Estimates from a network trained on simulations for possibly hypothetical materials (not simulated directly)

WTiS4 (Cmm2), Ti on W's site, in the growth that favours it most by ML-r²SCAN+rVV10 with HSE06 band edges (remark: further charges may be stable) → formation energy with the Fermi level at midgap 0.3 eV
GeSe (R3m), Cl on Se's site by an ML model of the study of a defect (r²SCAN+rVV10, against HSE06's band edges) (remark: further charges may be stable) → defect formation energy for a midgap Fermi level, minimized over the allowed atomic chemical potentials 1.0 eV
ZnSiAsP (I2_12_12_1), As-on-P antisite, growth conditions most conducive to defect formation by ML-r²SCAN with HSE06 band edges (remark: further charges may be stable) → formation energy with the Fermi level at midgap 0.0 eV
MgGa2O4 (Fd-3m), Ni on Ga's site, in the growth that favours it most by ML-r²SCAN with HSE06 band edges (remark: further charges may be stable) → formation energy with the Fermi level at midgap 0.6 eV
TiCuNaO3 (Pnma), Na vacancy defect, growth conditions most conducive to defect formation by ML-r²SCAN with HSE06 band edges (remark: further charges may be stable) → formation energy with the Fermi level at midgap 0.0 eV
indium(II) oxide (I4/mmm), C dopant on an O site, growth conditions most conducive to defect formation by ML-r²SCAN with HSE06 band edges (remark: further charges may be stable) → formation energy with the Fermi level at midgap 4.4 eV
ordered Na0.25Li0.75BC (P-3m1), H at an interstitial site by an ML model of the study of a defect (r²SCAN, against HSE06's band edges) (remark: further charges may be stable) → defect formation energy for a midgap Fermi level, minimized over the allowed atomic chemical potentials 1.6 eV
RuSeS (P6_3mc), F dopant on a Se site, growth conditions most conducive to defect formation by ML-r²SCAN+rVV10 with HSE06 band edges (remark: further charges may be stable) → formation energy with the Fermi level at midgap 1.4 eV
AlMgBO4 (Pc), I dopant on an O site, growth conditions most conducive to defect formation by ML-r²SCAN with HSE06 band edges (remark: further charges may be stable) → formation energy with the Fermi level at midgap 3.8 eV
Ga2GeO5 (P-1), O self-interstitial by an ML model of the study of a defect (r²SCAN, against HSE06's band edges) (remark: further charges may be stable) → defect formation energy for a midgap Fermi level, minimized over the allowed atomic chemical potentials 3.8 eV
VTaO5 (P2_1/c), vanadium-on-Ta antisite, growth conditions most conducive to defect formation by ML-r²SCAN with HSE06 band edges (remark: further charges may be stable) → formation energy with the Fermi level at midgap 0.7 eV
PdLiK2F6 (I4/mmm), F self-interstitial, growth conditions most conducive to defect formation by ML-r²SCAN with HSE06 band edges (remark: further charges may be stable) → formation energy with the Fermi level at midgap 1.6 eV